Estimates, from a fitted model

# ML-estimated lattice constant c [Å]; ML-estimated highest phonon frequency [cm⁻¹]; ML-estimated formation enthalpy [eV/atom]; ML-estimated average volume per atom [Å³/atom]; ML-estimated volume modulus [GPa]
potassium magnesium chloride K₃Mg₂Cl₇ (space group I4/mmm) | 18.99, 320, -2.28, 25.5, 27.1
KCa₃C₂O₇F₃ (space group P3₂) | 8.73, 1500, -2.84, 13.23, 62
vanadium rhenium germanide VReGe (space group P6̄2m) | 3.460, 310, -0.26, 14.19, 230
La-In compound LaIn (space group P4/mmm) | 7.17, 120, -0.59, 30.8, 48.8
tin nickel silicide SnNi₂Si₂ (space group I4/mmm) | 10.61, 370, -0.32, 14.71, 135
Sr3As2S8 (space group R-3c) | 11.97, 440, -1.25, 25.0, 35.6
Er-In-W compound Er₂InW₂ (space group P6₃/mmc) | 7.36, 240, -0.20, 21.7, 106
HoDy2O2 (space group I4/mmm) | 12.96, 400, -2.52, 18.49, 92
K2HgBr4 (space group P31c) | 9.97, 200, -1.42, 35.1, 11.7
KSmS₀.₆O₁.₄ (space group R3̄m) | 21.13, 440, -2.82, 19.81, 69
Sm₆CoGe₂O₂.₈S₁₁.₂ (space group P6₃) | 6.08, 530, -2.03, 19.80, 78
La-Ag-Sn compound LaAgSn (space group P6̄m2) | 7.10, 170, -0.64, 26.3, 62
Cs0.75K1.25MgCl4 (space group I4/mmm) | 18.32, 330, -2.31, 28.6, 22.0
Na₄MgTi₅.₇₆Zr₀.₂₄S₆N₆ (space group P3̄1c) | 14.17, 670, -1.47, 15.78, 76
Nb0.94Hf0.06As (space group I41md) | 12.02, 280, -0.75, 17.44, 177
sodium strontium terbium oxide Na₃Sr₂TbO₆ (space group P4/mmm) | 8.91, 550, -2.66, 14.67, 79
gadolinium rhodium fluoride Gd₂Rh₅F₂₁ (space group P4₁2₁2) | 10.59, 610, -2.49, 13.22, 46.0
K₂MnS₁₁Te₃ (space group R3̄c) | 14.99, 430, -0.43, 26.2, 19.1
Ni₀.₇B₂Mo₀.₃ (space group P6/mmm) | 6.85, 890, -0.27, 7.97, 257
Ba₃NbSc₃(SiO₇)₂ (space group P321) | 5.35, 970, -3.45, 14.19, 105
Er2CoAs2 (space group P63/mmc) | 9.88, 250, -1.19, 19.84, 93
Sr2FePO6 (space group I4/m) | 8.81, 930, -2.81, 11.55, 156
sodium iron copper oxide Na₅FeCuO₂ (space group P4/mmm) | 8.73, 470, -0.89, 18.84, 35.0
rubidium nickel sulfide RbNi₂S₂ (space group I4/mmm) | 13.80, 370, -0.73, 19.63, 40.3
BSe₃O₃F₁₅ (space group P6₃/m) | 8.39, 1200, -1.77, 14.46, 10.7
strontium magnesium arsenide SrMg₂As₂ (space group P3̄m1) | 7.02, 270, -1.08, 25.0, 48.6
Gd-Nb-Al compound Gd₆Nb₄Al₄₃ (space group P6₃/mcm) | 8.05, 380, -0.33, 17.98, 93
KBaCO3F (space group P-6m2) | 4.488, 1400, -2.63, 17.09, 44.8
Sr₃Ga₂P₂Fe₂O₅ (space group I4/mmm) | 19.97, 600, -2.09, 14.78, 98
Sc3Ni2Si2N2.36C0.54 (space group I4/mmm) | 18.32, 690, -1.19, 12.45, 164
TbCo4As (space group P6/mmm) | 4.516, 300, -0.43, 14.04, 144
Y0.98Eu0.02OCl (space group P4/nmm) | 7.09, 510, -3.52, 16.68, 89